ML-DFT-r2SCAN gives MgF2 (Fm-3m, #225) (remark: without LO-TO splitting) a highest phonon wavenumber at q = 0 (without LO–TO splitting) of 410 1/cm.
ML-r2SCAN+rVV10 gives a-Si-B (15 at.% B, balance Si, mass density 3.013 g cm⁻³) (remark: a learned potential made the glass) an E-modulus of 179 GPa.
ML-r2SCAN+rVV10 gives Bi3LaS8 (Cm, #8) a direction-averaged coefficient of linear thermal expansion (CLTE) at room temperature of 12.2 ppm/K.
ML-r2SCAN with hybrid band edges gives Ge0.8Hf0.2O2/4H-SiC (remark: a learned potential made the glass; this method failed a lab check) a conduction band discontinuity (barrier for electrons) of 0.26 eV.